formula, space group, functional, first moment of the normalized phonon density of states [cm^-1]
triclinic Ba₄Sr₄CuSeO₈, "P1̄, #2", ML-r2SCAN meta-GGA, 203
rhombohedral CaCr₂PoO₆, "R3, #146", ML-r2SCAN+U, 354
CuAsO4, Fdd2, ML-r2SCAN meta-GGA, 416
Na2Cr2O7, Cmc21, ML-r2SCAN meta-GGA, 383